A fitted model's guesses for known or invented materials (not simulated directly):

K6 O6 Te1 (#148) | ML-r2SCAN shifted to the HSE06 gap | E_onset (direct absorption, α = 1/μm): 4.04 eV
F6 Li1 Rb1 Sn1 (#163) | ML-r2SCAN shifted to the HSE06 gap | E_onset (direct absorption, α = 1/μm): 8.33 eV